Output of a DFT surrogate for known or invented materials (not simulated directly):

TaO2(100) [P42/mnm] on PrOBr(001) [P4/nmm]; ML-r²SCAN+rVV10 with HSE06 band edges (remark: this method failed a lab check; 4f levels left out); ΦBp 3.4 eV
Ge3P4 (space group P-43m, #215); ML-DFT (r2SCAN); energy separation to the next conduction band 0.1 eV
InPO4 (space group Cmcm), (010) surface; ML-DFT (r2SCAN); isotropic surface stress f (tensile positive) -0.2 N/m
Ti3CuGa2 (space group Cmmm, #65); ML-DFT (r2SCAN); g(EF) 0.46 per eV per atom
CaMg2F6 (space group P-31m, #162); ML-r²SCAN+U and HSE06; largest ωLO among the polar modes 599 cm^-1
Si6P4Pd2Pt3 (space group P31m, #157); ML-r²SCAN+rVV10; square root of the mean-square Fermi velocity 6.3 ×10⁵ m/s
La2Al2NiAg (space group I-4m2, #119); ML-DFT (r2SCAN); bulk modulus divided by modulus of rigidity 2.9
HfNbMnAl (space group F-43m); ML-DFT (r2SCAN); R at λ = 650 nm 55 %
Sc4Mg3Sn (space group Pmm2, #25); ML-DFT (r2SCAN); λ × ρ0 20 ×10⁻¹⁶ Ω m²
Li2SrGeTe4 (space group I-42m); ML-r²SCAN+rVV10; me* in the ab plane 0.3 m₀
Hf2ZrNb3Pd3Pt3 (space group I4/mmm, #139); ML-DFT (r2SCAN); vl 4.7 km/s
C14H14Br2NbO4 (space group C2/c, #15); ML-r²SCAN+rVV10 shifted to the HSE06 gap; E_onset (direct absorption, α = 10/μm) 3.3 eV
YPd7Au4 (space group P-1, #2); ML-DFT (r2SCAN); electrical resistivity times electron mean free path (ρ·λ) for transport along the best axis 15 ×10⁻¹⁶ Ω m²
Nd2ZnTiO6 (space group P21/c, #14); ML-DFT (r2SCAN) (remark: 4f levels left out); estimated aV (lowest direct gap) 0.8 eV
C8H19AlCl2N2 (space group P21, #4); ML-r²SCAN+rVV10 shifted to the HSE06 gap; 589 nm absorption coefficient due to k-conserving transitions 0 per μm
Bi(0001) deposited on BaO-ended BaZrO3(001) (cubic perovskite structure); ML-r²SCAN+rVV10 (remark: this method failed a lab check); contact angle (CA) 82 degrees
HAcSSe (space group P4/nmm); ML-DFT (r2SCAN); me* in the ab plane 0.4 m₀
Li3In2Ag3Se3S3 (space group P21/c, #14); ML-DFT (r2SCAN); elastic stiffness constant C33 66 GPa
Ca3Nd4O9 (space group Cc, #9); ML-hybrid DFT (HSE06); atomic volume 15 Å^3/atom
Y2Cu2Zn (space group Immm); ML-DFT (r2SCAN); spectral width of the indefinite-permittivity range 0.00 eV
C12H4F4I2O2 (space group P-1, #2); ML-r²SCAN+rVV10; conduction-band density-of-states effective mass 4 m₀
Y3CuTiSe7 (space group P63, #173), calculated at 300 K; ML-DFT (r2SCAN); thermal diffusivity α (lattice only) 0.6 mm²/s
AgHfO(VO4) (space group C2/c, #15); ML-DFT (r2SCAN); D_calc 6.1 g/cm^3
Ba3Pd7Ga2 (space group R-3m, #166); ML-DFT (r2SCAN); average interband ε₂ between 800 and 2500 nm 28